NaCu₇Mo₈F₄₈ [Fm-3m, #225] by ML-DFT-r2SCAN → magnetisation 0.063 T
Sc6Si30PdPt2 [P4/mmm] by ML-DFT-r2SCAN → reflectance (dip in reflectance) 51.4 %